crystal, space group, method, ρ0λ product [×10⁻¹⁶ Ω m²]
Ti36Mn3Al7Ga9Rh, P4/mmm, ML-DFT-r2SCAN, 29.1